# Approximate values from a learned model for known or invented materials (not simulated directly)

ML-r2SCAN meta-GGA run on AgRhSe4 [No. 10] finished: plasma frequency = 1.2 eV
ML-r2SCAN meta-GGA run on CaLaW2ON5 [No. 8], (010) facet finished: surface energy = 1.6 J/m²
ML-r2SCAN+rVV10 with HSE06 band edges run on F-43m GaAs(110) on Cmc21 Mg2PN3(100) finished: valence offset (film less substrate) = 0.6 eV
ML-r2SCAN with hybrid band edges run on Zr0.9Sc0.1O1.95/single-layer WS2 insulator-semiconductor interface (remark: a learned potential made the glass; this method failed a lab check) finished: electron barrier = 1.5 eV
ML-r2SCAN meta-GGA run on Ca3Y6Zn4Ga8Ni12 [C2] (remark: without LO-TO splitting) finished: top optical phonon = 260 cm⁻¹
ML-r2SCAN+rVV10 run on HgPt7Se5 [R3m], neutral Hg vacancy, Hg-rich finished: defect formation energy = 1.3 eV
ML-r2SCAN meta-GGA run on LaRu2Rh10 [No. 63], (100) facet finished: surface energy = 2.1 J/m²
ML-r2SCAN meta-GGA run on amorphous SiO2/HfO2 with an oxide layer of 75% In and 25% Sm (remark: a learned potential made the glass; this method failed a lab check; the HfO2 is largely crystalline) finished: threshold shift = -0.24 V